crystal	symmetry	system	functional	remark	result
BaCu2(SeO3)2Cl2	#4	(011) surface, from the bulk band edges	ML-r2SCAN meta-GGA	-	ionization potential (IP) 6.37 eV
PbZrO3/Ba0.5Pb0.5HfO3 on BaSnO3(001)	-	-	an ML model of a dielectric-dependent hybrid with spin–orbit coupling	this method failed a lab check	barrier height for holes going from the first layer to the second layer 0.39 eV
YAu4P2F	#11	-	ML-r2SCAN+rVV10	-	heat of formation -0.93 eV per atom
crystalline TcW gate electrode on amorphous HfSiO4	-	-	ML-r2SCAN meta-GGA	a learned potential made the glass	unrelaxed work of adhesion 1.75 J/m²
Sc2SnO5	#62	-	ML-r2SCAN meta-GGA	-	effective mass of a hole (m*h) 2.60 m0
ordered Mg0.5Zn0.5Te	#8	V_Mg center, under the most favorable growth conditions for the defect	ML-r2SCAN+rVV10 with HSE06 band edges	further charges may be stable	formation energy ΔEf with the Fermi level at the center of the bandgap 0.86 eV
ZrTiNi12Ge8	R-3m	neutral Zr vacancy, Zr-rich	ML-r2SCAN meta-GGA	-	energy of formation 1.88 eV
ThSe	Pm-3m	(110) surface	ML-r2SCAN+rVV10	-	E_surf 1.20 J/m²
Sc-H glass (34 at.% H, balance Sc, density 2.246 g/cm³)	-	-	ML-r2SCAN meta-GGA	a learned potential made the glass	static dielectric constant ε0 15.0
Ni(111) on SrMoO3(110) (cubic perovskite structure)	-	-	ML-r2SCAN+rVV10	this method failed a lab check	interface separation energy 2.06 J/m²
NbV3(PO4)6	#1	-	ML-r2SCAN+U	-	estimated band gap Eg 0.84 eV
Ru2Si contact to AlN(0001)	-	-	ML-r2SCAN with HSE06 band edges	this method failed a lab check	Schottky barrier to the conduction band 2.56 eV